Surrogate-model predictions

1. Nb (100) on Mg2PN3 (100): ML-r2SCAN+rVV10 (remark: this method failed a lab check: work of separation) work per unit area to separate the interface into two free surfaces 1.87 J/m2
2. Pnma BiCuS2(001) on Ibam Ba2ZnBi2(010): ML-r2SCAN+rVV10 work per unit area to separate the interface into two free surfaces 0.69 J/m2
3. KErS2 (10-14) on Te2O5 (001): ML-r2SCAN+rVV10 work per unit area to separate the interface into two free surfaces 0.59 J/m2
4. Pm-3m ScAl3(100) on P63/mmc K3As(0001): ML-r2SCAN+rVV10 (remark: this method failed a lab check: work of separation) work per unit area to separate the interface into two free surfaces 0.58 J/m2
5. TlF (100) on GdScO3 (110): ML-r2SCAN+rVV10 work per unit area to separate the interface into two free surfaces 0.88 J/m2
6. Sn (100)/CaO (110) (rock salt type): ML-r2SCAN+rVV10 (remark: this method failed a lab check: a work of adhesion's change between two substrates) reversible work per unit area to separate the interface into two free surfaces 1.13 J/m2
7. PrPt2 (110) on Ru2Si (010): ML-r2SCAN+rVV10 work per unit area to separate the interface into two free surfaces 3.71 J/m2
8. monoclinic MoO2 (010) on K3As (0001): ML-r2SCAN+rVV10 (remark: this method failed a lab check: work of separation) work per unit area to separate the interface into two free surfaces 1.06 J/m2
9. P4/nmm TaMoN(001) on Fd-3m LaMg2(110): ML-r2SCAN+rVV10 work per unit area to separate the interface into two free surfaces 1.8 J/m2
10. Zr5Te6 (11-20) on InSe (0001) (P63/mmc): ML-r2SCAN+rVV10 (remark: this method failed a lab check: work of separation) work per unit area to separate the interface into two free surfaces 0.53 J/m2
11. CuInS2 (110) on YScO3 (100): ML-r2SCAN+rVV10 work per unit area to separate the interface into two free surfaces 1.18 J/m2
12. Pt3Sn (111)/NiSi2 (111) (fluorite type): ML-r2SCAN+rVV10 (remark: this method has passed no lab check, and failed one on pairs that react) reversible work per unit area to separate the interface into two free surfaces 3.08 J/m2
13. Cu (111) on ZrIr3 (100): ML-r2SCAN+rVV10 work per unit area to separate the interface into two free surfaces 4.16 J/m2
14. YI3 (0001) on Bi2Te2Se (0001): ML-r2SCAN+rVV10 work per unit area to separate the interface into two free surfaces 0.22 J/m2
15. TiIr3 (110) on Nb3Au (110): ML-r2SCAN+rVV10 work per unit area to separate the interface into two free surfaces 6.51 J/m2
16. TaB2 (10-11) on K2Pt (110): ML-r2SCAN+rVV10 (remark: this method failed a lab check: work of separation) work per unit area to separate the interface into two free surfaces 1.37 J/m2